crystal  theory  remark  n-SBH [eV]
Pt2Ge/3C-SiC(110) metal-semiconductor junction  ML-r²SCAN with HSE06 band edges  this method failed a lab check  0.58
TaSi2 on β-Ga2O3(-201)  ML-r²SCAN with HSE06 band edges  this method failed a lab check  -0.01
Zr2Ni/ZnSe(110) metal-semiconductor junction  ML-r²SCAN with HSE06 band edges  this method failed a lab check  0.55
ScSn2 on AlN(0001)  ML-r²SCAN with HSE06 band edges  this method failed a lab check  2.41